ML estimates for known or invented materials:

triclinic C22H30FeO4 in No. 2 was studied in ML-r2SCAN with spin–orbit coupling, where its conduction-band spin-splitting coefficient α equals 0.0000 eV Å.
orthorhombic KAuS in No. 63 was studied in ML-r2SCAN with spin–orbit coupling, where its conduction-band spin-splitting coefficient α equals 0.0000 eV Å.
Within ML-r2SCAN with spin–orbit coupling, rhombohedral Ba3GaN3 in No. 167 is found to have a conduction-band spin-splitting coefficient α of 0.0000 eV Å.
orthorhombic Be2Sn3S5 in No. 64 was studied in ML-r2SCAN with spin–orbit coupling, where its conduction-band spin-splitting coefficient α equals 0.0000 eV Å.
Within ML-r2SCAN with spin–orbit coupling, cubic Rb2CaCdF6 in No. 225 is found to have a conduction-band spin-splitting coefficient α of 0.0000 eV Å.
Within ML-r2SCAN with spin–orbit coupling, H34C35NClO9 in Pmma is found to have a conduction-band spin-splitting coefficient α of 0.0000 eV Å.
monoclinic Na2In2Te3Se in No. 5 was studied in ML-r2SCAN with spin–orbit coupling, where its conduction-band spin-splitting coefficient α equals 0.2350 eV Å.
Within ML-r2SCAN with spin–orbit coupling, monoclinic Ta2OF8 in No. 13 is found to have a conduction-band spin-splitting coefficient α of 0.0000 eV Å.
Within ML-r2SCAN with spin–orbit coupling, orthorhombic Dy2ScZn5Cu2As3P4 in No. 25 is found to have a conduction-band spin-splitting coefficient α of 0.1095 eV Å.
Within ML-r2SCAN with spin–orbit coupling, triclinic C28H26Cu2N6S4 in No. 2 is found to have a conduction-band spin-splitting coefficient α of 0.0000 eV Å.
Within ML-r2SCAN with spin–orbit coupling, orthorhombic BeAgScO3 in No. 62 is found to have a conduction-band spin-splitting coefficient α of 0.0000 eV Å.
C4Na4CuN3O3 in Pnma was studied in ML-r2SCAN with spin–orbit coupling, where its conduction-band spin-splitting coefficient α equals 0.0000 eV Å.
Rb2Ga2As2O in C2/m was studied in ML-r2SCAN with spin–orbit coupling, where its conduction-band spin-splitting coefficient α equals 0.0000 eV Å.
Within ML-r2SCAN with spin–orbit coupling, monoclinic Na2Li3In3Ag4As6 in No. 4 is found to have a conduction-band spin-splitting coefficient α of 0.1429 eV Å.
Within ML-r2SCAN with spin–orbit coupling, rhombohedral BaGeF6 in No. 148 is found to have a conduction-band spin-splitting coefficient α of 0.0000 eV Å.
Within ML-r2SCAN with spin–orbit coupling, Ba10Ca3Cd2Te5O30 in P-1 is found to have a conduction-band spin-splitting coefficient α of 0.0000 eV Å.